At the ML-r2SCAN+rVV10 level, Cs2OSeF4 (Cmcm) shows a mean electron mass of 2.9 electron masses.